Estimated by a model fitted to DFT

Calculations on Ga at a Si site paired with Re in place of one Si atom in β-Si3N4 with estimated HSE06 yield a E_B (neutral) of 2.99 eV.
Calculations on the Mn interstitial immediately neighbouring a single Na atom replacing Ca in CaF2 (Fm-3m) with surrogate HSE06 yield a neutral-state association energy of 5.91 eV.
Calculations on the first-neighbour pair formed by the Mg_Hf substitutional defect and Fe occupying one Hf site in m-HfO2 with estimated HSE06 (remark: shallow levels aren't counted) yield a E(-3/-4) − E_VBM of 3.9 eV.
Calculations on Li on Ga's site next to interstitial O in wurtzite GaN (P63mc) with ML-predicted HSE06 (remark: shallow levels aren't counted) yield a charge transition level (+1/0) below the conduction band minimum of 2.7 eV.